# Machine-learning estimates for known or invented materials

[ML-r2SCAN+rVV10] RbK2SbSe3 (P213): predicted slope of the minimum direct gap vs. ln(V/V0) = 0.00 eV
[ML-r2SCAN+rVV10] BiMnIn2S6 (P21/m): predicted slope of the minimum direct gap vs. ln(V/V0) = 0.72 eV
[ML-DFT (r2SCAN)] CuCo2(PO4)2 (P-1): predicted slope of the minimum direct gap vs. ln(V/V0) = -0.38 eV
[ML-DFT (r2SCAN)] cubic HgAl2Se4 (mercury aluminum selenide) (Fd-3m): predicted slope of the minimum direct gap vs. ln(V/V0) = -4.79 eV
[ML-r2SCAN+rVV10] La4Ag4Hg4Te8Se3S (P21): predicted slope of the minimum direct gap vs. ln(V/V0) = -0.45 eV
[ML-DFT (r2SCAN)] orthorhombic BaCuVO3(PO4) (Pnma): predicted slope of the minimum direct gap vs. ln(V/V0) = -0.07 eV
[ML-r2SCAN+rVV10] monoclinic C13H17BrO5S (P2_1): predicted slope of the minimum direct gap vs. ln(V/V0) = 0.86 eV
[ML-DFT (r2SCAN)] triclinic CuMg2(PO4)2 (P-1): predicted slope of the minimum direct gap vs. ln(V/V0) = -1.07 eV
[ML-DFT (r2SCAN)] tetragonal Tl2HgCl2F2 (I4/mmm): predicted slope of the minimum direct gap vs. ln(V/V0) = 1.87 eV
[ML-DFT (r2SCAN)] monoclinic RaY2F8 (radium yttrium fluoride) (C2/m): predicted slope of the minimum direct gap vs. ln(V/V0) = -3.61 eV
[ML-DFT (r2SCAN)] tetragonal SrCu2GeSe4 (I-42m): predicted slope of the minimum direct gap vs. ln(V/V0) = -0.69 eV
[ML-DFT (r2SCAN)] orthorhombic CsLi2BSe3 (Pnma): predicted slope of the minimum direct gap vs. ln(V/V0) = 0.61 eV
[ML-DFT (r2SCAN)] hexagonal Ba3Si3O6(BiO3)2 (P-62m): predicted slope of the minimum direct gap vs. ln(V/V0) = -1.81 eV
[ML-r2SCAN+rVV10] orthorhombic Rb9Y2In2As7 (rubidium yttrium indium arsenide) (Cmce): predicted slope of the minimum direct gap vs. ln(V/V0) = -2.49 eV
[ML-DFT (r2SCAN)] orthorhombic InCu3O2(SO3)2Tl (Pmmn): predicted slope of the minimum direct gap vs. ln(V/V0) = -0.36 eV
[ML-r2SCAN+rVV10] BaCu2SiS4 (I222): predicted slope of the minimum direct gap vs. ln(V/V0) = 4.05 eV
[ML-r2SCAN+U+rVV10] orthorhombic TiCo2O6 (titanium cobalt oxide) (Cmce): predicted slope of the minimum direct gap vs. ln(V/V0) = 1.44 eV
[ML-DFT (r2SCAN)] triclinic BaAlSnH (barium aluminum tin hydride) (P1): predicted slope of the minimum direct gap vs. ln(V/V0) = -0.56 eV
[ML-r2SCAN+rVV10] monoclinic Sc7Fe7Ag3O19 (scandium iron silver oxide) (C2/m): predicted slope of the minimum direct gap vs. ln(V/V0) = -0.06 eV
[ML-DFT (r2SCAN)] orthorhombic chromic anhydride (Pbcm): predicted slope of the minimum direct gap vs. ln(V/V0) = 0.63 eV
[ML-DFT (r2SCAN)] monoclinic Ba2Ag2NiO2S2 (P2/m): predicted slope of the minimum direct gap vs. ln(V/V0) = -0.93 eV
[ML-r2SCAN+U] CrTiAsO6 (P42nm): predicted slope of the minimum direct gap vs. ln(V/V0) = -0.40 eV
[ML-DFT (r2SCAN)] CrMoSbO6 (P42nm): predicted slope of the minimum direct gap vs. ln(V/V0) = 0.45 eV
[ML-r2SCAN+rVV10] tetragonal C8H16HgMnBr12S8 (I-4): predicted slope of the minimum direct gap vs. ln(V/V0) = 0.59 eV